Ag1 Cu2 In1 S5 Si1 (Cc, monoclinic) was studied in ML-DD-RSH-CAM with spin-orbit coupling, where its predicted band gap equals 2.3 eV.
Within ML-hybrid DFT (HSE06), Ag1 Mo1 O8 S2 (C2/m, monoclinic) is found to have a predicted band gap of 3.8 eV.
Within ML-hybrid DFT (HSE06), Al4 Cs4 P12 Sb7 Se4 (P1, triclinic) is found to have a predicted band gap of 0.9 eV.
Within ML-hybrid DFT (HSE06), Cu2 Ga2 Li2 S7 Si1 (P2, monoclinic) is found to have a predicted band gap of 3.1 eV.
Ge1 Ni1 Sc5 Sn1 (Pm, monoclinic) was studied in ML-hybrid DFT (HSE06), where its predicted band gap equals 0.0 eV.
CoCaP (P-62m) was studied in ML-hybrid DFT (HSE06), where its predicted band gap equals 0.0 eV.
Within ML-hybrid DFT (HSE06), O3 Sn1 Tc1 (R-3, rhombohedral) is found to have a predicted band gap of 1.9 eV.
F8 Hf1 Sr1 Tl2 (P2/m, monoclinic) was studied in ML-hybrid DFT (HSE06), where its predicted band gap equals 5.0 eV.
Within ML-DD-RSH-CAM with spin-orbit coupling, RbLuO2 (P63/mmc) is found to have a predicted band gap of 6.6 eV.
Cl8 F3 Ra1 Rb1 Y2 (P21/c, monoclinic) was studied in ML-hybrid DFT (HSE06), where its predicted band gap equals 4.6 eV.
Within ML-hybrid DFT (HSE06), Ba2 O12 Rb2 S3 (P213, cubic) is found to have a predicted band gap of 7.2 eV.
Within ML-hybrid DFT (HSE06), Al1 Fe1 S7 Sc3 (P63, hexagonal) is found to have a predicted band gap of 2.2 eV.
Within ML-hybrid DFT (HSE06), H10C8SO3 (P21, monoclinic) is found to have a predicted band gap of 4.6 eV.
Ag1 Cu1 Se3 Ti1 (P21/m, monoclinic) was studied in ML-hybrid DFT (HSE06), where its predicted band gap equals 0.7 eV.
Ca4 Li1 O12 Sb3 (Im-3m, cubic) was studied in ML-hybrid DFT (HSE06), where its predicted band gap equals 4.1 eV.
TlMnTeF (P1) was studied in ML-hybrid DFT (HSE06), where its predicted band gap equals 1.7 eV.